Estimates, from a fitted model

# ML-estimated atomic volume Ω [Å^3]; ML-estimated Debye temperature Θ_D [K]
SrGaGeH, 19.60, 334
Ce₂PdAs₂, 24.3, 242
TbMn6Si6, 13.13, 639
TiGeO₄, 10.06, 675
C₆H₇O₄NIF, 11.57, 225
NiP₄Pb₃O₁₄, 13.22, 346
VBiSO, 17.35, 236
Sm₄Ga₂O₉, 14.83, 409
Ta0.88W0.12Se2, 21.6, 202
Li₀.₃₁Ag₀.₆₉InSe₂, 26.5, 183
Si₆SnP₂H₁₈Cl₄, 15.51, 223
Zr6Si5, 17.93, 474
CsZrH₁₀C₄I₃, 16.94, 170
K3Ta2GeS11, 25.0, 205
Mn₀.₁₈Al₂Co₀.₈₂O₄ (No. 227), 9.58, 752
YH4C5Se2O2, 14.38, 216